Estimates, from a fitted model

compound | ML-estimated band gap [electron volts]
CsLaTe2 is 2.63
O8Se3Zn2 is 4.36
Nd3Ag3Hg4Te10 is 0.84
Dy2MnTe4 is 1.07
MnAsS3 is 2.10
Er2.7Lu0.3Ga5O12 is 4.92
KGa(NH2)4 is 4.07
AlSbTe0.3 is 1.17